Estimates from a network trained on simulations for materials that may not exist (not calculations).

Task: estimate the ML-r²SCAN result for ScNiCuNb [F-43m].
Answer: transverse sound velocity 2.45 km s⁻¹

Q: What does ML-r²SCAN+rVV10 give for the (10-11) Hf surface [No. 166]?
A: The average surface stress (f_xx + f_yy)/2 (positive in tension) is 1.72 N/m.

Q: What does ML-r²SCAN give for La2In3Ge2 [No. 65]?
A: The real part of the relative permittivity at 633 nm is -7.6.

Task: estimate the ML-r²SCAN result for Nb4AgGe2Au2 [No. 139].
Answer: reflectance at a wavelength of 450 nm 49.9 %